# Learned estimates of DFT results (not first-principles results)

Formula	Method	Remark	Young's modulus [GPa]
amorphous Ta72Al24W4 oxide	ML-r2SCAN+rVV10	a learned potential made the glass	90